Rough figures, taken from calculations and perturbed at random.

Density functional theory with approximate HSE06 hybrid DFT puts the max. ETS over solute jumps for diffusion of oxygen-site fluorine via oxygen vacancies in bixbyite scandia (Ia-3, cubic, singly positive) (remark: At the highest saddle the closed shell isn't the lowest electronic state) at about 2.23 eV.
The max. ETS over solute jumps for Nb migration by the vacancy mechanism in SnO2 (P42/mnm, rutile, on Sn's site, paired with a vacancy of Sn, charge -3), according to approximate HSE06 hybrid DFT, is 2.96 eV.
Estimated max. ETS over solute jumps for diffusion of iridium-site cobalt via iridium vacancies in iridium (approximate r2SCAN meta-GGA): about 1.5 eV.
Within the approximate r2SCAN meta-GGA approximation, the max. ETS over solute jumps for C migration by the vacancy mechanism in TiO2 (P42/mnm, rutile, on O's site, paired with a vacancy of O, charge 0) (remark: The test that the top is a first-order saddle didn't settle) takes the value 1.3 eV.
Estimated max. ETS over solute jumps for Co migration by the vacancy mechanism in Ru (P63/mmc, hcp, on Ru's site, paired with a vacancy of Ru) (approximate r2SCAN meta-GGA): about 1.7 eV.
The approximate r2SCAN meta-GGA prediction for the max. ETS over solute jumps of diffusion of cobalt-site niobium via cobalt vacancies in fluorite-type cobalt disilicide (Fm-3m, cubic) is 2.57 eV.
The predicted max. ETS over solute jumps for diffusion of hafnium-site tantalum via hafnium vacancies in monoclinic hafnia (P21/c, monoclinic, triply negative), using approximate r2SCAN meta-GGA, is about 3.53 eV.
For diffusion of ruthenium-site aluminum via ruthenium vacancies in ruthenium metal, the max. ETS over solute jumps at the approximate r2SCAN meta-GGA level of theory is 0.48 eV.
The value we adopt for the approximate r2SCAN meta-GGA max. ETS over solute jumps of diffusion of cobalt-site ruthenium via cobalt vacancies in hcp cobalt (P63/mmc, hexagonal) is about 1.2 eV.
If approximate HSE06 hybrid DFT is used for diffusion of silicon-site germanium via silicon vacancies in 3C-silicon carbide (F-43m, cubic, singly negative, unpaired electrons: 3) (remark: If the spin changes on the way, to 1 unpaired electrons, the barrier in r2SCAN could be as low as 3.52 eV; If the spin changes on the way, to 1 unpaired electrons, the barrier in HSE06 could be as low as 3.47 eV), the resulting max. ETS over solute jumps is about 3.64 eV.
The approximate r2SCAN meta-GGA functional places the max. ETS over solute jumps for diffusion of beryllium-site cadmium via beryllium vacancies in wurtzite beryllia (P63mc, hexagonal, doubly negative) at about 0.26 eV.
